# ML estimates

At the ML-r2SCAN level, a-Ga0.61Y0.25Al0.14O0.896N0.403 (remark: a learned potential made the glass) shows an E_form of -2.17 eV per atom. According to ML-r2SCAN+D3, a-As36Ga13Se51 (remark: a learned potential made the glass) has an E_form of -0.18 eV per atom. According to ML-r2SCAN+D3, a-Si25As16Ge11Se35S13 (remark: a learned potential made the glass) has an E_form of -0.24 eV per atom. At the ML-r2SCAN+D3 level, a-Ta16Te84 (remark: a learned potential made the glass) shows an E_form of -0.09 eV per atom. According to ML-r2SCAN, a-Si0.41Sc0.35Sr0.24O0.929N0.437 (remark: a learned potential made the glass) has an E_form of -2.67 eV per atom. According to ML-r2SCAN, amorphous 53.7Al2O3–37.4SiO2–8.9Y2O3 (mol%) (remark: a learned potential made the glass) has an E_form of -3.15 eV per atom. According to ML-r2SCAN+D3, a-Ge21Si65S14 (remark: a learned potential made the glass) has an E_form of -0.29 eV per atom. At the ML-r2SCAN level, a-Si0.57Ta0.33Al0.1O1.147N0.645 (remark: a learned potential made the glass) shows an E_form of -2.16 eV per atom. According to ML-r2SCAN, amorphous 91.3SiO2–8.7Sc2O3 (mol%) (remark: a learned potential made the glass) has an E_form of -3.01 eV per atom. According to ML-r2SCAN, amorphous 85.6SiO2–7Al2O3–7.5TiO2 (mol%) (remark: a learned potential made the glass) has an E_form of -2.95 eV per atom. At the ML-r2SCAN level, a-La0.47Si0.42Sc0.11O1.002N0.472 (remark: a learned potential made the glass) shows an E_form of -2.76 eV per atom. At the ML-r2SCAN+D3 level, a-Ge14As9Se77 (remark: a learned potential made the glass) shows an E_form of -0.06 eV per atom. According to ML-r2SCAN, a-Mg0.51Si0.33Ta0.16O1.103N0.311 (remark: a learned potential made the glass) has an E_form of -2.49 eV per atom. According to ML-r2SCAN, amorphous 52.4SrO–40.6SiO2–7Sc2O3 (mol%) (remark: a learned potential made the glass) has an E_form of -3.25 eV per atom. At the ML-r2SCAN+D3 level, a-Te27In15Sb15S43 (remark: a learned potential made the glass) shows an E_form of -0.30 eV per atom. According to ML-r2SCAN, amorphous Si52Ta25Ti23 oxide (remark: a learned potential made the glass) has an E_form of -2.93 eV per atom. At the ML-r2SCAN level, amorphous Si54Y28La18 oxynitride with 20% N (remark: a learned potential made the glass) shows an E_form of -2.94 eV per atom. According to ML-r2SCAN, a-Si0.87Ti0.05Y0.04Mg0.04O1.031N0.606 (remark: a learned potential made the glass) has an E_form of -2.18 eV per atom. According to ML-r2SCAN, a-Al0.46Si0.45Sr0.09O0.966N0.476 (remark: a learned potential made the glass) has an E_form of -2.38 eV per atom. According to ML-r2SCAN, amorphous Te67Ba33 oxide (remark: a learned potential made the glass) has an E_form of -1.91 eV per atom. According to ML-r2SCAN+D3, amorphous Si8S92 (remark: a learned potential made the glass) has an E_form of -0.13 eV per atom. According to ML-r2SCAN, amorphous 62Ga2O3–38Al2O3 (mol%) (remark: a learned potential made the glass) has an E_form of -2.57 eV per atom. According to ML-r2SCAN+D3, a-Ga18Si7Te75 (remark: a learned potential made the glass) has an E_form of -0.08 eV per atom. At the ML-r2SCAN level, amorphous 57.9TiO2–22.4Y2O3–9.2Al2O3–10.5SiO2 (mol%) (remark: a learned potential made the glass) shows an E_form of -3.26 eV per atom.